Machine-learning estimates, not calculations

- Bi₄Se₃(0001)/NbPd₃(112) interface: estimated r²SCAN+rVV10 work of separation 1.43 J/m^2
- Pa-3 MgSe2(100) on P4/nmm PrOI(001): estimated r²SCAN+rVV10 work of separation 0.21 J/m^2
- BST50(110) [perovskite (100)]/barium stannate (100) interface: estimated r²SCAN+rVV10 work of separation 2.88 J/m^2
- tungsten(110) on top of quartz-type germanium dioxide (0001): estimated r²SCAN+rVV10 (remark: this method failed a lab check: a work of adhesion's change between two substrates) work of separation 0.74 J/m^2